These calculated values have been blurred a little, so none is exact

When diffusion of interstitial Hf in corundum alumina (2+ charge state) is calculated with approximate r²SCAN, the E$_{mig}$ along [0 0 1] is 2.92 eV.
We ran approximate HSE06 on diffusion of interstitial P in rutile tin dioxide (3+ charge state) (remark: At the lowest form or the saddle a carrier is only weakly bound, and spreads over much of the supercell) and found that its E$_{mig}$ along [0 0 1] is 1.94 eV.
We ran approximate r²SCAN on diffusion of interstitial Fe in monoclinic hafnium oxide (neutral charge state, unpaired electrons: 2) and found that its E$_m$ in the (1 0 0) plane is 2.51 eV.
When diffusion of interstitial Cu in zircon-type hafnium silicate (1+ charge state) is calculated with approximate HSE06, the E$_{mig}$ along [0 0 1] is 0.01 eV.
We ran approximate r²SCAN on diffusion of interstitial Fe in β-silicon nitride (1+ charge state, unpaired electrons: 3) and found that its E$_{mig}$ along [0 0 1] is 0.76 eV.
We ran approximate HSE06 on La migration by the vacancy mechanism in BN in F-43m (zinc-blende, on B's site, paired with a vacancy of B, charge -3) and found that its migration barrier in all three dimensions is 5.03 eV.
When diffusion of interstitial In in bixbyite yttrium oxide (3+ charge state) is calculated with approximate r²SCAN, the migration barrier in all three dimensions is 1.83 eV.
When diffusion of interstitial Ga in monoclinic zirconia (1+ charge state) is calculated with approximate HSE06, the E$_{mig}$ along [1 0 1] is 3.1 eV.